Estimated by a model fitted to DFT

ML-estimated HSE06 predicts that Cl on F's site next to Sb on Ca's site in CaF2 (space group Fm-3m) has a binding energy (positive if they attract) (Cl_F(+2) + Sb_Ca(+1) → Cl_F–Sb_Ca(+3)) of -0.51 eV. ML-estimated HSE06 predicts that the C_i-Cu_i pair in rock-salt MgO has a binding energy at E_F = mid-gap of 0.77 eV. ML-estimated HSE06 gives a complex of a substitutional aluminum atom and a vanadium interstitial in diamond-cubic Ge a binding energy (positive if they attract) (between neutral defects) of 1.25 eV. ML-predicted HSE06 gives a magnesium atom occupying a hafnium site beside a calcium atom occupying a zirconium site in Hf0.5Zr0.5O2 in hafnia's polar orthorhombic form, with Hf and Zr in alternate (001) planes a binding energy associated with Ca_Zr(0) + Mg_Hf(+1) → Ca_Zr–Mg_Hf(+1) of 1.24 eV. ML-HSE06 gives the nearest-neighbour pair of a single Te atom replacing P and the K_In substitutional defect in zinc-blende InP a binding energy for all-neutral constituents of 1.53 eV. ML-estimated HSE06 predicts that cobalt replacing a silicon atom next to a Cl_i interstitial in diamond cubic Si (space group Fd-3m) has a binding energy (positive if they attract) (Fermi level at mid-gap) of 1.1 eV. ML-estimated HSE06 predicts that arsenic at a silicon site paired with a Na_i interstitial in α-quartz SiO2 has an energy lowering upon pairing, As_Si(-1) + Na_i(+1) → As_Si–Na_i(0) of 1.65 eV. estimated HSE06 predicts that the F-on-Te substitution paired with Zn substituting for Cd at nearest-neighbour distance in zinc-blende CdTe has a reaction energy gain for F_Te(+1) + Zn_Cd(0) → F_Te–Zn_Cd(+1) of 0.08 eV.